Si0.15625Ge0.84375/Al0.625Ga0.375As heterojunction, strained to Si0.90625Sn0.09375 (001)
functional: ML-HSE06+SOC
remark: this method failed a lab check
electron barrier from Si0.15625Ge0.84375 into Al0.625Ga0.375As: 0.1 eV